Neural-network predictions for possibly hypothetical materials (not first-principles results).

Pt2AlO6 (P42/mnm)
functional: ML-r²SCAN
G: 107 GPa

Pb4PuTe5 (No. 139)
functional: ML-r2SCAN+rVV10
G: 22.9 GPa

C6H6BrN5 (No. 4)
functional: ML-r²SCAN
G: 4.9 GPa

Nb2SnC3 (No. 65)
functional: ML-r²SCAN
G: 117 GPa

La2Pd6Si (No. 123)
functional: ML-GGA-PBEsol
G: 35.3 GPa

YPd6Al (No. 123)
functional: ML-r²SCAN
G: 47.6 GPa

Ca2RhPd3As4 (No. 115)
functional: ML-r²SCAN
G: 22.1 GPa

Ba2MgI6 (No. 14)
functional: ML-r2SCAN+rVV10
G: 8.8 GPa

Er2Si5Ir5W3 (P-1)
functional: ML-r²SCAN
G: 104 GPa

Mo3Cr3Ge2 (No. 25)
functional: ML-r²SCAN
G: 116 GPa

B3AsSe2 (No. 160)
functional: ML-r²SCAN
G: 42.9 GPa

Zr3Ti2Mn3 (No. 191)
functional: ML-r²SCAN
G: 44.6 GPa

LaCuS2 (Pnma)
functional: ML-r²SCAN
G: 27.5 GPa

Bi4Cu4O4S5 (No. 10)
functional: ML-r2SCAN+rVV10
G: 30.9 GPa

Ca2PtCu3Ga4 (P-4m2)
functional: ML-r²SCAN
G: 28.6 GPa

TaMnCoAl (No. 216)
functional: ML-r²SCAN
G: 151 GPa

Ag3Mn (No. 139)
functional: ML-r²SCAN
G: 33.2 GPa

Ta3V5Sb2O20 (No. 65)
functional: ML-r²SCAN
G: 108 GPa

Ag2Ti2P2S11 (No. 62)
functional: ML-r2SCAN+rVV10
G: 13.5 GPa

Sr2Zr3IrAu6 (No. 194)
functional: ML-r²SCAN
G: 34.0 GPa

Ag2CdSiTe4 (No. 82)
functional: ML-r²SCAN
G: 14.4 GPa

Th2TaCr5C7 (No. 194)
functional: ML-r²SCAN
G: 130 GPa

Zr2VGePdO8 (No. 146)
functional: ML-r²SCAN
G: 63 GPa

Zr3GeSi (Cmmm)
functional: ML-r²SCAN
G: 90 GPa